Estimated by a model fitted to DFT

surrogate r²SCAN+rVV10 run on orthorhombic TlF (001)/orthorhombic BaSiO3 (001) junction finished: work per unit area to separate the interface into two free surfaces = 0.5 J/m²